Within ML-r2SCAN meta-GGA, Sc2LaSi4 (Immm) is found to have a CIE 1976 lightness of 74.5. Cd2ZnNa3Sb6 (Pmmn) was studied in ML-r2SCAN+rVV10, where its CIE 1976 lightness equals 70.9. WRhNiPt (Pmmm) was studied in ML-r2SCAN meta-GGA, where its CIE 1976 lightness equals 84.2. Within ML-r2SCAN+rVV10, Sr4ZnC (C2/m) is found to have a CIE 1976 lightness of 73.3. Cd2ZnMg4Sn (R-3m) was studied in ML-r2SCAN meta-GGA, where its CIE 1976 lightness equals 91.3. La3Ga2Al3 (Cmcm) was studied in ML-r2SCAN meta-GGA, where its CIE 1976 lightness equals 76.8. TeZr2Au (P4mm) was studied in ML-r2SCAN meta-GGA, where its CIE 1976 lightness equals 74.7. Within ML-r2SCAN meta-GGA, SnFe8La3 (R3m) is found to have a CIE 1976 lightness of 79.2. Within ML-r2SCAN meta-GGA, Ga2PtIrCo2Rh2 (P-4m2) is found to have a CIE 1976 lightness of 80.4. Al4Ti5Cl4 (Cc) was studied in ML-r2SCAN+rVV10, where its CIE 1976 lightness equals 73.3. Within ML-r2SCAN meta-GGA, PtFe3Ga2Sc2 (Cmmm) is found to have a CIE 1976 lightness of 77.6. Ga2Au2Zr (P4/nmm) was studied in ML-r2SCAN meta-GGA, where its CIE 1976 lightness equals 78.0. Ga5PtCu (P4/mmm) was studied in ML-r2SCAN meta-GGA, where its CIE 1976 lightness equals 87.7. Within ML-r2SCAN meta-GGA, GaCe6S5 (C2/m) is found to have a CIE 1976 lightness of 67.9. ZnCo3YB (P6/mmm) was studied in ML-r2SCAN meta-GGA, where its CIE 1976 lightness equals 77.1. ZnAgSr (Imm2) was studied in ML-r2SCAN meta-GGA, where its CIE 1976 lightness equals 85.9.